Surrogate-model predictions

Compound & Functional & Remark & Interfacial work of separation [J/m²] \\
\hline
baddeleyite-structured ZrO$_{2}$ (−111)/RuAl (110) interface & estimated r²SCAN+rVV10 & this method failed a lab check: a work of adhesion's change between two substrates & 1.53 \\